Machine-learning estimates for materials that may not exist (not first-principles results)

[ML-DFT (r2SCAN)] NiPt3Cu4(110) (space group Immm): surface energy = 1.74 J m-2
[ML-r²SCAN, quasi-harmonic to first order] Cd4BeO5 (space group I-4): mean linear thermal expansion coefficient at room temperature from r2SCAN = 4.6 ppm/°C
[ML-r²SCAN+rVV10] cubic CaO(100)/cubic InP(100) junction (remark: this method failed a lab check): work of separation W_sep = 0.81 J m-2
[ML-DFT (r2SCAN)] crystalline Ti3TaN4 on amorphous HfO2 with 7 O/nm² between them (remark: a learned potential made the glass): unrelaxed Wad = 4.74 J m-2
[ML-HSE06 with spin–orbit coupling] In0.6875Al0.3125As0.625P0.375/In0.25Ga0.75As0.75Sb0.25 heterojunction grown on InP(001) (remark: this method failed a lab check): conduction band offset (In0.25Ga0.75As0.75Sb0.25 relative to In0.6875Al0.3125As0.625P0.375) = -0.26 eV
[ML-DFT (r2SCAN)] CaAg/Si(100) Schottky contact, with Cl segregated at the interface: interfacial energy per unit area (γ_int) = -0.57 J m-2
[ML-DFT (r2SCAN)] a-HfO2–largely disordered Tl3Hf interface, with 7 interfacial O atoms per nm² (remark: a learned potential made the glass): unrelaxed Wad = 3.53 J m-2
[ML-HSE06 with spin–orbit coupling] InAsP (P fraction 0.375)/Hg0.3125Zn0.6875S0.75Te0.25 heterojunction grown on Ge(110) (remark: this method failed a lab check): valence band offset (InAs0.625P0.375 relative to Hg0.3125Zn0.6875S0.75Te0.25) = 0.68 eV
[ML-DFT (r2SCAN)] melt-quenched amorphous silicon strontium potassium oxide (Si0.62Sr0.22K0.16O1.54) (remark: a learned potential made the glass): static relative permittivity = 6.94
[ML-DFT (r2SCAN)] Ag2VO2(SbO4) (space group P-1): electronic dielectric constant = 4.86
[ML-DFT (r2SCAN)] ScTiNi2 (space group P4/mmm): ωp = 4.90 eV
[ML-DFT (r2SCAN)] SrAu2O4 (space group I41/a): CBM effective mass = 3.0 m_0
[ML-r²SCAN with HSE06 band edges] IrGa on Si(110), with segregated Bi (remark: this method failed a lab check): electron Schottky barrier = 0.49 eV
[ML-hybrid DFT (HSE06)] Tl7K2Pt2C4I5 (space group C2/m): predicted band gap Eg = 1.22 eV
[ML-DFT (r2SCAN)] largely disordered Bi on amorphous ZrO2 with 7 O/nm² between them (remark: a learned potential made the glass; this method failed a lab check): effective work function = 4.90 eV
[ML-r²SCAN with HSE06 band edges] ordered inverse spinel zinc orthostannate (space group P4122), nickel substitutional on tin (NiSn) (remark: further charges may be stable): charge-state transition level (0/+) referenced to the VBM = 0.71 eV